Estimated by a model fitted to DFT

| formula | method | remark | ideal work of separation [J/m^2] |
|---|---|---|---|
| P63/mmc BN(0001) on R-3m KHoS2(0001) | ML-predicted r2SCAN+rVV10 | - | 0.2 |
| R-3c Ti2O3(01-12) on P63/mmc Ru(10-11) | ML-predicted r2SCAN+rVV10 | - | 3.31 |
| cubic Al (111) grown on hexagonal K3P (0001) | ML-predicted r2SCAN+rVV10 | this method failed a lab check: work of separation | 0.43 |
| Fm-3m Co2MnSi(110) on Cmcm LaRh(001) | ML-predicted r2SCAN+rVV10 | - | 2.8 |